{"formula": "ordered TiGe₀.₂₅Si₀.₇₅", "sg": "P2₁/m", "xc": "ML-DFT (PBEsol)", "bulk modulus B0 [GPa]": 154}
{"formula": "cubic Ge (111)/rhombohedral MgPSe₃ (0001) heterojunction", "xc": "ML-r2SCAN+rVV10 with HSE06 band edges", "VBO (Ge − MgPSe₃) [eV]": 1.77}
{"formula": "BiRhS", "sg": "P2₁3", "case": "at T = 300 K", "xc": "ML-r2SCAN meta-GGA", "isotopically pure lattice thermal conductivity [W m-1 K-1]": 16.3}
{"formula": "cubic C (111)/trigonal CaI₂ (0001) heterojunction", "xc": "ML-r2SCAN+rVV10 with HSE06 band edges", "VBO (C − CaI₂) [eV]": -0.12}
{"formula": "Ba₂Tl₆Zn₃Sn₃S₂₆", "sg": "Cc", "xc": "ML-r2SCAN+rVV10", "effective hole mass [m0]": 3.8}
{"formula": "TiVSb₄As₄", "sg": "P6₃/mmc", "xc": "ML-r2SCAN meta-GGA", "intrinsic resistivity at 300 K [μΩ cm]": 95}
{"formula": "Cs₂CaSnF₆", "sg": "Fm-3m", "xc": "ML-r2SCAN+rVV10", "predicted energy gap [eV]": 4.64}
{"formula": "Mn6CrPt2F28", "sg": "Cm", "case": "at 300 K", "xc": "ML-r2SCAN+rVV10", "isotopically pure lattice thermal conductivity [W m-1 K-1]": 1.98}
{"formula": "NaCa₃Si₂N₅", "sg": "C2/c", "xc": "ML-r2SCAN meta-GGA", "mean linear CTE at 300 K [ppm/°C]": 10.5}
{"formula": "amorphous Al₂O₃/crystalline IrN interface", "xc": "ML-r2SCAN meta-GGA", "remark": "a learned potential made the glass", "W_sep (unrelaxed) [J/m2]": 1.43}
{"formula": "TiV4Ni6O16", "sg": "Cm", "xc": "ML-r2SCAN meta-GGA", "ΔEf [eV per atom]": -2.05}
{"formula": "amorphous Si96Sr4 oxynitride with 33% N", "xc": "ML-r2SCAN meta-GGA", "remark": "a learned potential made the glass", "form. energy [eV per atom]": -2.21}
{"formula": "Mg2SbH3", "sg": "C2/m", "xc": "ML-r2SCAN meta-GGA", "effective hole mass [m0]": 0.61}
{"formula": "ZnO (10-10) contacted by YB₁₂", "xc": "ML-r2SCAN with HSE06 band edges", "remark": "this method failed a lab check", "electron barrier height [eV]": -0.23}
{"formula": "Fe₆TeO₁₂", "sg": "P1", "case": "Fe on the Te site", "xc": "ML-HSE06 hybrid DFT", "remark": "further charges may be stable", "acceptor ionization energy (0/−1) [eV]": 0.50}
{"formula": "CaMn₄Ge₁₂", "sg": "P4/m", "xc": "ML-r2SCAN meta-GGA", "plasma frequency [eV]": 2.07}
{"formula": "amorphous WO₃-Ta₂O₅-HfO₂ (28.2 mol% HfO₂ and 17.6 mol% Ta₂O₅, balance WO₃)", "xc": "ML-r2SCAN meta-GGA", "remark": "a learned potential made the glass", "static dielectric constant ε0": 12.7}
{"formula": "GaN (0001) contacted by NbSi₂", "xc": "ML-r2SCAN with HSE06 band edges", "remark": "this method failed a lab check", "electron barrier height [eV]": 0.83}
{"formula": "Sr2NF", "sg": "Fd-3m", "case": "(210) surface, from the bulk band edges", "xc": "ML-HSE06 hybrid DFT", "E_vac − E_VBM [eV]": 2.78}
{"formula": "(110)-oriented Mg₂Zn₃O₈ surface", "sg": "C2/m", "case": "from the bulk band edges", "xc": "ML-HSE06 hybrid DFT", "E_vac − E_VBM [eV]": 6.95}
{"formula": "LaScO₃/AgNbO₃ heterojunction, pseudomorphic on Ba₀.₅Pb₀.₅TiO₃(001)", "xc": "an ML model of a dielectric-dependent hybrid+SOC", "remark": "this method failed a lab check", "VBO (LaScO₃ − AgNbO₃) [eV]": -0.81}
{"formula": "CdZn3S4", "sg": "Pmn21", "xc": "ML-HSE06 hybrid DFT", "high-frequency dielectric constant": 5.15}
{"formula": "amorphous Ta₂O₅-WO₃-GeO₂-TiO₂ (27.4 mol% Ta₂O₅, 20.4 mol% GeO₂ and 8.9 mol% TiO₂, balance WO₃)", "xc": "ML-r2SCAN meta-GGA", "remark": "a learned potential made the glass", "static dielectric constant ε0": 13.1}
{"formula": "tetragonal TiH₂ (101) contact to tetragonal Cu₂HgGeS₄ (110)", "xc": "ML-r2SCAN+rVV10 with HSE06 band edges", "remark": "this method failed a lab check", "electron barrier height [eV]": 0.28}
{"formula": "KTaO3/Ba0.5Sr0.5Zr0.75Sn0.25O3 on KNbO3(001)", "xc": "an ML model of a dielectric-dependent hybrid+SOC", "remark": "this method failed a lab check", "VBO (KTaO₃ − Ba₀.₅Sr₀.₅Zr₀.₇₅Sn₀.₂₅O₃) [eV]": 0.23}
{"formula": "AsH₁₁Pt₁₀C₅S₃", "sg": "R-3", "xc": "ML-HSE06 hybrid DFT", "predicted energy gap [eV]": 1.20}
{"formula": "ScZnSb", "sg": "P3m1", "case": "(0001) surface", "xc": "ML-r2SCAN meta-GGA", "surface energy per unit area [J/m2]": 0.62}
{"formula": "PtSb", "sg": "P63/mmc", "xc": "ML-r2SCAN meta-GGA", "intrinsic resistivity at 300 K [μΩ cm]": 17.1}
{"formula": "Os (0001)/Nb₂O₅ (111) (B-type pentoxide type)", "xc": "ML-r2SCAN+rVV10 with HSE06 band edges", "electron barrier height [eV]": 0.76}
{"formula": "YMn₁₁Ge₁₁O₃₃(GaO₃)", "sg": "P1", "xc": "ML-HSE06 hybrid DFT", "predicted energy gap [eV]": 2.43}
{"formula": "Na₇NbV₇AgF₄₈", "sg": "Fdd2", "xc": "ML-HSE06 hybrid DFT", "high-frequency dielectric constant": 2.22}
{"formula": "(011)-oriented ordered In₀.₅Ga₀.₅O surface", "sg": "Ima2", "xc": "ML-r2SCAN meta-GGA", "surface energy per unit area [J/m2]": 0.54}